These calculated values have been blurred a little, so none is exact

At the approximate HSE06 level, B_i in charge state +1 in wurtzite GaN shows a migration barrier (within the (0 0 1) plane) of 0.87 eV.
At the approximate HSE06 level, the Hf_Zr-H_i complex in monoclinic ZrO2 shows a binding energy of the -1 complex of -0.64 eV.
According to approximate HSE06, B_int(+3) in ZnO (wurtzite) has a rate-limiting migration barrier (within the (0 0 1) plane) of 1.23 eV.
According to approximate HSE06, the V_B defect immediately neighbouring an interstitial H atom in c-BN (remark: v_B(-3) may not be converged) has an energy gain upon v_B(-3) + H_i(+1) → v_B–H_i(-2) of 7.29 eV.
At the approximate r2SCAN level, W on Ge moving with a neighbouring V_Ge [-2] in GeO2 (rutile) shows a hopping barrier for long-range diffusion (along [0 0 1]) of 4.44 eV.
According to approximate HSE06, a single As vacancy as a nearest neighbour of C occupying one As site in zinc-blende GaAs (space group F-43m) (remark: v_As can rearrange into a lower defect) has an association energy for C_As(-1) + v_As(+3) → C_As–v_As(+2) of 0.98 eV.
According to approximate HSE06, a W_In substitution beside a Hf atom occupying an In site in InGaZnO4 (space group P2/m) (an ordered alloy) (remark: Hf_In–W_In(+4) may not be converged; W_In(+3) may not be converged) has a binding energy evaluated at mid-gap of -0.55 eV.
According to approximate r2SCAN, N_i carrying total charge +3 in TiO2 (space group P42/mnm) (rutile) has a migration barrier (in all three dimensions) of 1.06 eV.
At the approximate HSE06 level, a single Zn atom replacing Ga as a nearest neighbour of a vacant Ga site in monoclinic Ga2O3 (remark: Zn_Ga–v_Ga(+1) can rearrange into a lower defect; the host may rearrange around Zn_Ga–v_Ga(+1); Zn_Ga–v_Ga can rearrange into a lower defect; v_Ga(+1) can rearrange into a lower defect; the host may rearrange around v_Ga(+1); v_Ga can rearrange into a lower defect) shows a binding energy (positive if they attract) (Zn_Ga(0) + v_Ga(+1) → Zn_Ga–v_Ga(+1)) of 1.1 eV.
According to approximate HSE06, the nearest-neighbour pair of one Ge atom in place of a host Y atom and the O vacancy in cubic Y2O3 (space group Ia-3) has an energy released by the reaction Ge_Y(+1) + v_O(0) → Ge_Y–v_O(+1) of 2.45 eV.
At the approximate HSE06 level, one H atom in an interstitial position adjacent to P substituting for Si in α-quartz SiO2 (remark: the host may rearrange around P_Si–H_i(-2)) shows a fixed-charge binding energy (q = -2) of -0.16 eV.
According to approximate HSE06, a Si_C substitution next to an O atom at an interstitial site in 4H-SiC (remark: the host may rearrange around Si_C–O_i(+4); Si_C–O_i(+4) may not be converged) has a binding energy for Si_C(+1) + O_i(+1) + 2 h⁺ → Si_C–O_i(+4) of 3.41 eV.